Machine-learning estimates, not calculations

Task: estimate the estimated HSE06 result for P_O-Be_Al in sapphire (aluminum(III) oxide) (remark: shallow levels aren't counted).
Answer: trap level Et − Ev (4+/2+) 1.79 eV

Task: estimate the ML-predicted HSE06 result for Be on Si's site next to Cl on C's site in 3C-SiC (F-43m).
Answer: complex binding energy (isolated defects minus complex) for (Be_Si–Cl_C)^+ formed from Be_Si^2- + Cl_C^3+ 4.41 eV

Q: What does ML-HSE06 give for vacancy-mediated antimony diffusion on the zirconium sublattice in zirconium(IV) oxide (ZrO2) (P21/c, no. 14) (monoclinic, q = -3)?
A: The migration barrier is 2.83 eV.

Task: estimate the ML-predicted HSE06 result for interstitial F next to interstitial N in wurtzite GaN (P63mc).
Answer: complex binding energy (isolated defects minus complex) for (F_i–N_i)^2- formed from F_i^- + N_i^- 0.16 eV

Task: estimate the ML-predicted r2SCAN result for vacancy-mediated copper diffusion on the hafnium sublattice in hafnium(IV) oxide (HfO2) (Pca21, no. 29) (polar orthorhombic, q = -6).
Answer: migration barrier 2.19 eV

Task: estimate the surrogate HSE06 result for Na_i-Na_i in diamond cubic elemental silicon (Fd-3m, no. 227).
Answer: complex binding energy (isolated defects minus complex) for (Na_i–Na_i)^2+ formed from Na_i^+ + Na_i^+ -0.36 eV

Task: estimate the ML-predicted HSE06 result for Hf_Si-Ga_Si in β-trisilicon tetranitride (P63/m, no. 176) (remark: shallow levels aren't counted).
Answer: trap level Et − Ev (2-/3-) 5.38 eV

Task: estimate the estimated r2SCAN result for Co_i diffusion in indium gallium zinc oxide (InGaZnO4) (P2/m, no. 10) (ordered crystalline, q = 0).
Answer: migration barrier 0.46 eV